Estimated by a model fitted to DFT

Q: What does estimated r2SCAN+rVV10 give for SrGa4O7(100) with a BaGeO3(001) overlayer?
A: The ideal work of separation is 1.48 J m-2.